{"formula": "Sc6Ni2Ir6RuAu", "sg": "P1, No. 1", "xc": "ML-r2SCAN", "reflectance (633 nm) [%]": 59.3}
{"formula": "P6/mmm YGa2(10-11) on Pnma LaInO3(110)", "xc": "ML-r²SCAN+rVV10 with HSE06 band edges", "remark": "this method failed a lab check", "hole barrier [eV]": 3.26}
{"formula": "Ca10La6YAgPd", "sg": "P4/mmm, No. 123", "xc": "ML-r2SCAN", "mean interband ε2 from 800 to 2500 nm": 37.9}
{"formula": "ZrMoN2", "sg": "P-6m2, No. 187", "xc": "ML-r2SCAN", "magnetic moment [μB per atom]": 0.000}